Estimated by a model fitted to DFT

BaTe<sub>3</sub>(101) grown on BaCl<sub>2</sub>(001) / surrogate r2SCAN+rVV10 / work of separation W<sub>sep</sub> 0.5 J/m^2
Pt(111) grown on YGa<sub>2</sub>(11-20) / surrogate r2SCAN+rVV10 / work of separation W<sub>sep</sub> 4.2 J/m^2
TlSbTe<sub>2</sub>(0001) grown on trigonal La<sub>2</sub>O<sub>3</sub>(0001) / surrogate r2SCAN+rVV10 / work of separation W<sub>sep</sub> 0.2 J/m^2
Pb(001) in contact with Si-terminated caesium chloride-structured RuSi(111) / surrogate r2SCAN+rVV10 (remark: this method has passed no lab check, and failed one on pairs that react) / work of separation W<sub>sep</sub> 1.4 J/m^2
CoSn(0001) grown on Ag<sub>3</sub>Sn(100) / surrogate r2SCAN+rVV10 / work of separation W<sub>sep</sub> 2.3 J/m^2
SrF<sub>2</sub>(110) grown on Cu<sub>2</sub>O(110) / surrogate r2SCAN+rVV10 / work of separation W<sub>sep</sub> 1 J/m^2
MgPd(100) grown on NiB(111) / surrogate r2SCAN+rVV10 / work of separation W<sub>sep</sub> 3.2 J/m^2
NdZn(100) grown on Sb<sub>2</sub>Te<sub>2</sub>Se(0001) / surrogate r2SCAN+rVV10 (remark: this method failed a lab check: work of separation) / work of separation W<sub>sep</sub> 1.9 J/m^2
VNi<sub>3</sub>(112) grown on Cu<sub>3</sub>Ge(001) / surrogate r2SCAN+rVV10 / work of separation W<sub>sep</sub> 3.8 J/m^2
Ta<sub>2</sub>Si(112) grown on tetragonal MoO<sub>2</sub>(101) / surrogate r2SCAN+rVV10 / work of separation W<sub>sep</sub> 3.7 J/m^2
Lu(10-10) grown on ThIr<sub>5</sub>(0001) / surrogate r2SCAN+rVV10 / work of separation W<sub>sep</sub> 5.9 J/m^2
BeO(10-10) grown on TmOI(001) / surrogate r2SCAN+rVV10 / work of separation W<sub>sep</sub> 0.3 J/m^2
tetragonal BaTiO<sub>3</sub>(110) grown on SnF<sub>4</sub>(001) / surrogate r2SCAN+rVV10 / work of separation W<sub>sep</sub> 0.4 J/m^2
HfRu(111) grown on hexagonal CdSe(11-20) / surrogate r2SCAN+rVV10 (remark: this method failed a lab check: work of separation) / work of separation W<sub>sep</sub> 2.1 J/m^2
Ag<sub>3</sub>Sn(021) grown on Sn(100) / surrogate r2SCAN+rVV10 / work of separation W<sub>sep</sub> 1.2 J/m^2
Fm-3m Co(110) on Pm-3m CsBr(110) / surrogate r2SCAN+rVV10 (remark: this method failed a lab check: work of separation) / work of separation W<sub>sep</sub> 0.5 J/m^2
Cu<sub>3</sub>Ge(001) grown on Sn(100) / surrogate r2SCAN+rVV10 / work of separation W<sub>sep</sub> 1.6 J/m^2
Pd(001) in contact with B-terminated aluminium diboride-structured HfB<sub>2</sub>(0001) / surrogate r2SCAN+rVV10 (remark: this method has passed no lab check, and failed one on pairs that react) / work of separation W<sub>sep</sub> 4.6 J/m^2
PaIr<sub>3</sub>(100) grown on monoclinic Al<sub>2</sub>O<sub>3</sub>(100) / surrogate r2SCAN+rVV10 (remark: this method failed a lab check: work of separation) / work of separation W<sub>sep</sub> 1 J/m^2
Li<sub>2</sub>Te(111) grown on La<sub>2</sub>TiO<sub>5</sub>(001) / surrogate r2SCAN+rVV10 / work of separation W<sub>sep</sub> 1 J/m^2
ZnGeN<sub>2</sub>(010) grown on Fe<sub>2</sub>O<sub>3</sub>(01-12) / surrogate r2SCAN+rVV10 / work of separation W<sub>sep</sub> 2.7 J/m^2
Bi(0001) on PbF2(111) (fluorite structure) / surrogate r2SCAN+rVV10 (remark: this method failed a lab check: a work of adhesion's change between two substrates) / work of separation W<sub>sep</sub> 0.3 J/m^2
TiSi(001) grown on SnSe(100) [Pnma] / surrogate r2SCAN+rVV10 (remark: this method failed a lab check: work of separation) / work of separation W<sub>sep</sub> 1.1 J/m^2
CaF<sub>2</sub>(110) grown on In<sub>6</sub>S<sub>7</sub>(101) / surrogate r2SCAN+rVV10 / work of separation W<sub>sep</sub> 0.4 J/m^2
MoSi<sub>2</sub>(001) grown on HoTl(111) / surrogate r2SCAN+rVV10 / work of separation W<sub>sep</sub> 2.7 J/m^2
CuAu(101) on TaN-ended TaN(0001) (ε-TaN structure) / surrogate r2SCAN+rVV10 (remark: this method has passed no lab check, and failed one on pairs that react) / work of separation W<sub>sep</sub> 1.9 J/m^2
I4/mcm Mo5Si3(100) on Pm-3m FeNi3(100) / surrogate r2SCAN+rVV10 / work of separation W<sub>sep</sub> 5.2 J/m^2
FeAl<sub>6</sub>(001) grown on Hf<sub>3</sub>AlN(001) / surrogate r2SCAN+rVV10 / work of separation W<sub>sep</sub> 3 J/m^2
Hf<sub>2</sub>S(10-10) grown on Ni(110) / surrogate r2SCAN+rVV10 / work of separation W<sub>sep</sub> 4.1 J/m^2
Ba<sub>3</sub>SnO(100) grown on Cu<sub>6</sub>Sn<sub>5</sub>(001) / surrogate r2SCAN+rVV10 / work of separation W<sub>sep</sub> 1.8 J/m^2
PtIn<sub>2</sub>(111) grown on Cu<sub>2</sub>SnTe<sub>3</sub>(101) / surrogate r2SCAN+rVV10 / work of separation W<sub>sep</sub> 1.3 J/m^2
RhSi(100) grown on MgTa<sub>2</sub>O<sub>6</sub>(100) / surrogate r2SCAN+rVV10 (remark: this method failed a lab check: work of separation) / work of separation W<sub>sep</sub> 0.9 J/m^2